Formula, Space group, Theory, Square of the largest thickness-shear coupling factor k [%]
orthorhombic AgHg2InS4 (silver mercury indium sulfide), Pmn2_1, ML-DFT-r2SCAN, 8.8
orthorhombic PrLaS3 (praseodymium lanthanum sulfide), Pna2_1, ML-DFT-r2SCAN, 2.1
Na2PtF6, P321, ML-DFT-r2SCAN, 0.3
tetragonal AlPSe4, P4bm, ML-r²SCAN+rVV10 and r²SCAN, 0.3
tetragonal K2CdSiO4, I-4, ML-r²SCAN+U and HSE06, 17.5
tetragonal LaHoAs2O8, I-4m2, ML-DFT-r2SCAN, 0.9
rhombohedral CsPdI3 (cesium palladium iodide), R3m, ML-r²SCAN+rVV10 and r²SCAN, 2.3
triclinic La2Sc4VPO14, P1, ML-DFT-r2SCAN, 11.1
InHO, F-43m, ML-DFT-r2SCAN, 1.7
hexagonal SrNiOS, P6_3mc, ML-DFT-r2SCAN, 2.6
hexagonal NaLiBeF4 (sodium lithium beryllium fluoride), P6_3, ML-DFT-r2SCAN, 1.9
SrMnS2, P-4m2, ML-r²SCAN+U+rVV10 and HSE06, 10.3
Cd3Si2Sn2AsO4F15, P21, ML-DFT-r2SCAN, 4.5
tetragonal Sb2O(SO4)2, P4_12_12, ML-DFT-r2SCAN, 0.7
monoclinic AlP3O6N2, C2, ML-r²SCAN and HSE06, 2.1
orthorhombic copper manganese tin sulfide, Pmn2_1, ML-r²SCAN and PBEsol+U, 1.1
tetragonal YTaGe2O8, I-4m2, ML-DFT-r2SCAN, 2.5
tetragonal Zn2AuGaSe4 (zinc gold gallium selenide), I-42m, ML-r²SCAN+rVV10 and r²SCAN, 0.3
VFe7N4O23, P1, ML-r²SCAN+U and HSE06, 1.3
Sr2MnMo2O7, P-421m, ML-r²SCAN+U and HSE06, 0.5
triclinic cobalt(II) chromate, P1, ML-r²SCAN+U and HSE06, 2.3
Ba2HfZrN4, P4mm, ML-DFT-r2SCAN, 0.7
orthorhombic BaCoF4 (barium cobalt fluoride), Cmc2_1, ML-PBEsol+U, 8.9
tetragonal Mg30HgZnSe31 (magnesium mercury zinc selenide), P4mm, ML-DFT-r2SCAN, 0.9